Estimates, from a fitted model

Columns: ML-estimated band gap [eV]; ML-estimated volume per atom [Å^3]; ML-estimated shear modulus [GPa]; ML-estimated high-frequency dielectric constant; ML-estimated thermal conductivity [W m⁻¹ K⁻¹]
Rb<sub>2</sub>NaBiCl<sub>6</sub> | 3.2 30.5 10 3.09 0.51
TeSn<sub>2</sub>Se<sub>4</sub> | 1.2 28.9 14 10.9 0.78
RbAsS2 | 2.4 29.3 7.4 4.43 1.19
HZn<sub>2</sub>AsSe<sub>5</sub> | 2.0 23.5 15 6.6 1.37
Ni0.9Ca0.1F2 | 5.8 11.29 43 2.28 5.01
Gd<sub>2</sub>BaY<sub>2</sub>O<sub>7</sub> | 5.2 15.21 68 4.14 1.59
Cd<sub>0.75</sub>Hg<sub>2.25</sub>AsS<sub>4</sub>Br | 2.4 24.5 15 6.5 0.439
GaBi<sub>3</sub>S<sub>6</sub> | 1.4 24.5 20 10.1 0.66
Na2Pt3Se4 | 1.2 22.1 11 8.6 1.90
Al4Co3As3Se18 | 1.4 24.3 16 8.0 1.53
Zn<sub>2.1</sub>Cd<sub>0.9</sub>P<sub>2</sub> | 1.1 18.93 31 12.8 2.05
YSbS<sub>2</sub>I<sub>2</sub> | 2.0 30.9 12 6.9 0.72
CaSr3Ge2O8 | 5.2 14.79 47 3.20 2.45
KNbZnO<sub>4</sub> | 4.4 16.15 23 3.18 1.68
Co<sub>3</sub>Se<sub>3.6</sub>S<sub>0.4</sub> | 0.22 16.31 46 17.7 2.30
CdAgPS3 (Cc) | 2.5 21.4 17 6.2 0.66